Estimates, from a fitted model

# ML-estimated lattice thermal conductivity [W m⁻¹ K⁻¹]; ML-estimated melting point [K]
VSnCo = 10.5, 1500
PdAlEr4 = 2.13, 1300
MnLuGe = 6.4, 1700
CdGe0.9Si0.1P2 = 8.5, 1100
Ti3Sb4Ru4 = 4.37, 1700
BiGeSe3 = 1.05, 940
RbYCdSe3 = 1.36, 1400
RuGe0.17Sb2Te0.83 = 1.31, 1200